Ni3GeAs2Pt3 (P-3m1); ML-DFT (r2SCAN); interband ε2 (3 eV): 13.2
SrBiMn2O6 (I4mm); ML-r2SCAN+U; interband ε2 (3 eV): 1.71
BiHgS (C2/m); ML-r2SCAN+rVV10; interband ε2 (3 eV): 16.4
Sr3Pd3Zn2 (Cmcm); ML-DFT (r2SCAN); interband ε2 (3 eV): 7.70
TaCu2 (P63/mmc); ML-DFT (r2SCAN); interband ε2 (3 eV): 14.1
Y4Cu6Al23 (C2/m); ML-DFT (r2SCAN); interband ε2 (3 eV): 18.8
Mg4Ga19CoSbRu3 (P4mm); ML-DFT (r2SCAN); interband ε2 (3 eV): 23.5
Sr3In2Cu2Ag2 (I4/mmm); ML-DFT (r2SCAN); interband ε2 (3 eV): 5.78
YPt2Sn9 (I41/amd); ML-DFT (r2SCAN); interband ε2 (3 eV): 16.0
La4NbMn4P4 (I4/m); ML-DFT (r2SCAN); interband ε2 (3 eV): 11.8
Fe4ZnC2Te (P-6m2); ML-DFT (r2SCAN); interband ε2 (3 eV): 12.9
LaAu2Pt (Pnma); ML-DFT (r2SCAN); interband ε2 (3 eV): 13.9